Surrogate-model predictions

Compound & Theory & Remark & Result \\
\hline
Hf(0001) on NbB(010) (CrB structure) & ML-r2SCAN+rVV10 & this method has passed no lab check, and failed one on pairs that react & separation work 4.27 J m⁻² \\
cubic HoTl(100)/cubic GaSb(100) junction & ML-r2SCAN+rVV10 & this method failed a lab check: work of separation & ideal work of separation (W_sep) 2.32 J m⁻² \\
C2/m Pt3Si(11-1) on Fm-3m Pb(111) & ML-r2SCAN+rVV10 & - & ideal work of separation (W_sep) 2.17 J m⁻² \\
tetragonal Ti5Si4(001)/trigonal HfTe2(0001) junction & ML-r2SCAN+rVV10 & - & ideal work of separation (W_sep) 1.22 J m⁻² \\
D03 LaMg3(100)/fcc Rh(110) junction & ML-r2SCAN+rVV10 & - & ideal work of separation (W_sep) 4.18 J m⁻² \\
C49 ZrSi2(010)/ferroelectric orthorhombic ZrO2(100) junction & ML-r2SCAN+rVV10 & this method failed a lab check: work of separation & ideal work of separation (W_sep) 2.47 J m⁻² \\
α-Pt2Si(100)/hexagonal Nb2AlC(0001) junction & ML-r2SCAN+rVV10 & - & ideal work of separation (W_sep) 4.59 J m⁻² \\